Machine-learning estimates, not calculations

rhombohedral MgPdF6(0001) on cubic Rb2S(111) was studied in surrogate r²SCAN+rVV10, where its work of separation equals 1.12 J m⁻².
Within surrogate r²SCAN+rVV10, C49 ZrSi2(001) on hexagonal Tc(10-10) is found to have a work of separation of 3.89 J m⁻².
Fm-3m Co2FeAl(100) on Im-3m Nb(111) was studied in surrogate r²SCAN+rVV10, where its work of separation equals 4.58 J m⁻².
hexagonal V2AlC(0001) on cubic FeCo(110) was studied in surrogate r²SCAN+rVV10, where its work of separation equals 5.44 J m⁻².
Within surrogate r²SCAN+rVV10, cubic Nb3Ge(111) on hexagonal Sm(0001) is found to have a work of separation of 2.99 J m⁻².
body-centered cubic Na(100) on monoclinic Nb6C5(021) was studied in surrogate r²SCAN+rVV10, where its work of separation equals 1.37 J m⁻².
Pm-3m YAg(110) on Fm-3m Ir2P(100) was studied in surrogate r²SCAN+rVV10, where its work of separation equals 4.41 J m⁻².
Cmmm BiTi8O7(010) on I4/mmm In(110) was studied in surrogate r²SCAN+rVV10, where its work of separation equals 0.95 J m⁻².
TiO2(100) (P42/mnm) on rhombohedral RbTmS2(10-14) was studied in surrogate r²SCAN+rVV10, where its work of separation equals 0.7 J m⁻².
face-centered cubic Pb(110) on tetragonal ZnCN2(110) was studied in surrogate r²SCAN+rVV10 (remark: this method failed a lab check: work of separation), where its work of separation equals 0.43 J m⁻².
Within surrogate r²SCAN+rVV10, Pnnm Pd2B(010) on P4/mbm Hf3Si2(100) is found to have a work of separation of 4.17 J m⁻².
Within surrogate r²SCAN+rVV10, L12 TmIn3(100) on hexagonal AuSn(0001) is found to have a work of separation of 2.26 J m⁻².
tetragonal MnPd(001) on chalcopyrite CaGeN2(001) was studied in surrogate r²SCAN+rVV10 (remark: this method failed a lab check: work of separation), where its work of separation equals 2.94 J m⁻².
Within surrogate r²SCAN+rVV10, orthorhombic VB(010) on full-Heusler Co2MnAl(110) is found to have a work of separation of 4.97 J m⁻².
orthorhombic Mo2C(101) on α-ZnAl2S4(111) was studied in surrogate r²SCAN+rVV10 (remark: this method failed a lab check: work of separation), where its work of separation equals 2.56 J m⁻².
Within surrogate r²SCAN+rVV10, stannite-type Cu2CdSnTe4(101) on cubic ZnS(110) is found to have a work of separation of 0.42 J m⁻².
orthorhombic AlTaO4(001) on SnSe(100) (Pnma) was studied in surrogate r²SCAN+rVV10, where its work of separation equals 0.35 J m⁻².
Within surrogate r²SCAN+rVV10, CsCl-type HoMg(110) on cubic SrF2(111) (remark: this method failed a lab check: work of separation) is found to have a work of separation of 0.61 J m⁻².
Within surrogate r²SCAN+rVV10, P63/mcm Nb5N6(0001) on P63/mmc Co(0001) is found to have a work of separation of 2.7 J m⁻².
Within surrogate r²SCAN+rVV10, Pm-3m TiRe(110) on I-42m V3S(100) is found to have a work of separation of 4.74 J m⁻².
rhombohedral Bi3Se4(0001) on B1 MgO(100) was studied in surrogate r²SCAN+rVV10 (remark: this method failed a lab check: work of separation), where its work of separation equals 0.26 J m⁻².
orthorhombic VB(010) on cubic BN(110) was studied in surrogate r²SCAN+rVV10 (remark: this method failed a lab check: work of separation), where its work of separation equals 2.54 J m⁻².
hexagonal TaS2(0001) on tetragonal Nb3Si2(100) was studied in surrogate r²SCAN+rVV10, where its work of separation equals 2.24 J m⁻².
tetragonal MnAl(001) on cubic GaP(100) was studied in surrogate r²SCAN+rVV10 (remark: this method failed a lab check: work of separation), where its work of separation equals 2.7 J m⁻².